Properties predicted by machine learning for possibly hypothetical materials:

compound; functional; remark; predicted Eg (Tauc) [eV]
glassy Zr0.63Ge0.24W0.13O2.13; ML-r²SCAN with HSE06's shift; "a learned potential made the glass; this method failed a lab check"; 4.48
glassy Si0.52P0.4Sr0.08O2.12; ML-r²SCAN with HSE06's shift; "a learned potential made the glass; this method failed a lab check"; 7.45
glassy Zr0.69Ge0.19B0.12O1.94; ML-r²SCAN with HSE06's shift; "a learned potential made the glass; this method failed a lab check"; 5.21
glassy YLaOxNy (Y:La = 82:18, O:N = 73:27); ML-r²SCAN with HSE06's shift; "a learned potential made the glass; this method failed a lab check"; 3.17
glassy Zr0.92Ge0.08O2; ML-r²SCAN with HSE06's shift; "a learned potential made the glass; this method failed a lab check"; 5.08
glassy Y0.38Se0.62; ML-r²SCAN with HSE06's shift; "a learned potential made the glass; this method failed a lab check"; 2.59
glassy Al0.54Ta0.46O1.96; ML-r²SCAN with HSE06's shift; "a learned potential made the glass; this method failed a lab check"; 4.91
amorphous La47Hf33Sr16Nb4 oxide; ML-r²SCAN with HSE06's shift; "a learned potential made the glass; this method failed a lab check"; 4.96
amorphous Al66B34 oxide; ML-r²SCAN with HSE06's shift; "a learned potential made the glass; this method failed a lab check"; 6.30
amorphous Ge16In4Te80; ML-r²SCAN with HSE06's shift; "a learned potential made the glass; this method failed a lab check"; 0.60
glassy Ti0.44Ag0.2S0.36; ML-r²SCAN with HSE06's shift; "a learned potential made the glass; this method failed a lab check"; 2.37
glassy Ge0.19Sb0.24Te0.57; ML-r²SCAN with HSE06's shift; "a learned potential made the glass; this method failed a lab check"; 0.57
glassy Bi0.69P0.31O1.81; ML-r²SCAN with HSE06's shift; "a learned potential made the glass; this method failed a lab check"; 3.83
glassy AlYScOxNy (Al:Y:Sc = 83:14:3, O:N = 55:45); ML-r²SCAN with HSE06's shift; "a learned potential made the glass; this method failed a lab check"; 4.27
glassy SiBaOxNy (Si:Ba = 69:31, O:N = 51:49); ML-r²SCAN with HSE06's shift; "a learned potential made the glass; this method failed a lab check"; 4.41
a-Te53Se43Ti4; ML-r²SCAN with HSE06's shift; "a learned potential made the glass; this method failed a lab check"; 0.69
glassy Ta0.07As0.06Te0.45S0.42; ML-r²SCAN with HSE06's shift; "a learned potential made the glass; this method failed a lab check"; 0.77
amorphous Nb66Si23La11 oxide; ML-r²SCAN with HSE06's shift; "a learned potential made the glass; this method failed a lab check"; 4.35
amorphous Ge19Se50Bi31; ML-r²SCAN with HSE06's shift; "a learned potential made the glass; this method failed a lab check"; 1.21
glassy Zr0.96Hf0.04Ox; ML-r²SCAN with HSE06's shift; "a learned potential made the glass; this method failed a lab check"; 5.04
amorphous Hf61K21Au18 oxide; ML-r²SCAN with HSE06's shift; "a learned potential made the glass; this method failed a lab check"; 4.06
glassy Bi0.53Nb0.47O1.97; ML-r²SCAN with HSE06's shift; "a learned potential made the glass; this method failed a lab check"; 3.73
glassy Al0.2Se0.64S0.16; ML-r²SCAN with HSE06's shift; "a learned potential made the glass; this method failed a lab check"; 1.51
glassy Ta0.08Ge0.18Se0.74; ML-r²SCAN with HSE06's shift; "a learned potential made the glass; this method failed a lab check"; 1.66
amorphous Au67B33 oxide; ML-r²SCAN with HSE06's shift; "a learned potential made the glass; this method failed a lab check"; 3.26
amorphous Ge25Sb40Se25S10; ML-r²SCAN with HSE06's shift; "a learned potential made the glass; this method failed a lab check"; 0.47
glassy Si0.45K0.3P0.17B0.08O1.595; ML-r²SCAN with HSE06's shift; "a learned potential made the glass; this method failed a lab check"; 6.66
glassy Si0.56P0.26Zr0.18O2.13; ML-r²SCAN with HSE06's shift; "a learned potential made the glass; this method failed a lab check"; 6.04
amorphous B50Ba33Hf17 oxide; ML-r²SCAN with HSE06's shift; "a learned potential made the glass; this method failed a lab check"; 6.04
glassy Si0.6Y0.29Ti0.11O1.855; ML-r²SCAN with HSE06's shift; "a learned potential made the glass; this method failed a lab check"; 4.61
amorphous Sb21Se50Te29; ML-r²SCAN with HSE06's shift; "a learned potential made the glass; this method failed a lab check"; 0.84
amorphous Si59Ge41 oxide; ML-r²SCAN with HSE06's shift; "a learned potential made the glass; this method failed a lab check"; 5.77